Estimated by a model fitted to DFT

At the ML-r2SCAN+rVV10 level, I4/mmm MoSi2(001) on Fm-3m PrH2(110) shows a W<sub>sep</sub> of 2.05 J/m^2.
At the ML-r2SCAN+rVV10 level, Ti-terminated Ti<sub>2</sub>SC(0001) (211 MAX structure) covered by CoAl(110) (remark: this method has passed no lab check, and failed one on pairs that react) shows a W<sub>sep</sub> of 4.56 J/m^2.
According to ML-r2SCAN+rVV10, Cu(100) grown on ThRh<sub>3</sub>(110) has a W<sub>sep</sub> of 3.62 J/m^2.
According to ML-r2SCAN+rVV10, Fddd RuGa2(001) on F-43m GaAs(110) has a W<sub>sep</sub> of 1.45 J/m^2.